Machine-learned estimates follow: all values approximate what the named method would give, and none is a calculation or measurement. Some random noise has been added.

Within surrogate HSE06, the trap binding energy (last interstitial only, all species neutral, positive if trapped) for the defect in diamond-cubic germanium made by adding the Li interstitial to a complex of one vacancy and one Al on adjoining lattice sites comes to 1.6 eV.
The surrogate HSE06 result for the Eb (neutral defects, positive if bound) of interstitial Al next to interstitial S in diamond cubic Si (Fd-3m) is 1.3 eV.
If you need the Eb (neutral defects, > 0 is attractive) for Cu on Ge's site next to H on Ge's site in diamond-cubic Ge (Fd-3m), surrogate HSE06 gives 1.1 eV.
If you need the neutral-interstitial binding energy for an interstitial B atom held at a dopant-vacancy complex of composition Sn3V in diamond-cubic Ge (Fd-3m), surrogate HSE06 gives about 4.88 eV.
The entry for Si on a lattice site paired with a B interstitial in diamond-cubic germanium (Fd3̄m, #227) records the surrogate HSE06 binding energy of the complex for neutral pair from neutral constituents (isolated defects minus complex) as 0.5 eV.
At the surrogate HSE06 level, the sequential binding energy (energy with which the preformed neutral cluster holds one further neutral interstitial) for O at an interstitial site bound to a cluster of two Se substituted next to a vacancy in diamond cubic silicon is about 2.1 eV.
Method: surrogate HSE06; property: pairing energy for neutral defects (energy cost of separating the pair); structure: a Ca_Si-Ni_Si pair in diamond cubic Si; value: 1.88 eV.
For a vacant site bordered by three Sb in substitutional positions in diamond-cubic Ge (Fd-3m, No. 227) after capturing one F atom in an interstitial position, we find the surrogate HSE06 interstitial detachment energy (cost of moving the added interstitial far from the cluster, all species neutral) to be about 1.8 eV.
What does surrogate HSE06 give for the binding energy (positive if bound) for neutral defects of Fe replacing Ge paired with Br replacing Si in zinc-blende SiGe (chemically ordered alloy)? 2.11 eV.
Checked the surrogate HSE06 binding energy (positive if they attract) (between neutral defects) for Se on Si's site next to Ti on Si's site in diamond cubic Si (Fd-3m) and got 1.7 eV.
In surrogate HSE06, the overall cluster binding energy (all species neutral, positive when more stable than the fully separated parts) associated with the vacancy-centred Zn4V cluster in diamond-cubic Ge (Fd-3m) is 3.8 eV.
At the surrogate HSE06 level, the association energy (energy cost of separating the pair) for neutral defects for the Ru-Sn pair (Ru_i–Sn_Si) in zinc-blende GeSi (modeled as an ordered alloy) is about 0.2 eV.
The surrogate HSE06 number for the trapping energy (energy released when the neutral cluster binds one more neutral interstitial) of interstitial Zr added to the In3V complex in α-germanium is 1.4 eV.
Surrogate HSE06 predicts the binding energy of the complex for neutral defects (positive = bound) for a nearest-neighbor Sᵢ–O(Si) pair in Si to be 2.93 eV.
Surrogate HSE06 | the complex formed by substitutional nitrogen and a gold interstitial defect in diamond-cubic germanium | pair binding energy (neutral pair from neutral constituents, > 0 is attractive) | 2.25 eV
Surrogate HSE06 puts the interstitial detachment energy (cost of moving the added interstitial far from the cluster, all species neutral) for an interstitial O atom added to the vacancy-centred B3V cluster in diamond-cubic Ge (Fd-3m) at 2.6 eV.
Surrogate HSE06 pair binding energy for neutral pair from neutral constituents (positive = bound) for Na on Ge's site next to Ru on Ge's site in diamond-cubic Ge (Fd-3m): about 1.28 eV.
Property: Eb (neutral pair from neutral constituents, energy cost of separating the pair); system: Na on Si's site next to Y on Si's site in diamond cubic Si (Fd-3m); surrogate HSE06 value: 3.06 eV.
